The (1110) surface plane of Ni6SnTe2 (I-4m2, no. 119) was studied in ML-r2SCAN+rVV10, where its surface energy equals 1.10 J/m².

a largely disordered Ca3Zn gate electrode on a-HfO2 was studied in ML-r²SCAN (remark: a learned potential made the glass; this method failed a lab check), where its effective work function equals 3.27 eV.

Pd4V5 (I4/mmm, no. 139) was studied in ML-r²SCAN, where its plasma frequency equals 2.65 eV.

Within ML-r²SCAN, Cu2InSc6 (Immm, no. 71) (remark: without LO-TO splitting) is found to have a top optical phonon of 262 cm⁻¹.

Within ML-r²SCAN, CaO6Ti2Zn (R3, no. 146) is found to have a static permittivity of 25.0.

glassy 56SiO2-19Y2O3-25HfO2 (mol%) was studied in ML-r2SCAN+rVV10 (remark: a learned potential made the glass), where its Young's modulus equals 96 GPa.

The (100) surface plane of AgAl3O5 (C2/m, no. 12) was studied in ML-r²SCAN, where its ionization potential equals 5.59 eV.

Within ML-r2SCAN+rVV10, glassy Al15Ge7Te36S42 (remark: a learned potential made the glass) is found to have a Young's modulus of 23.8 GPa.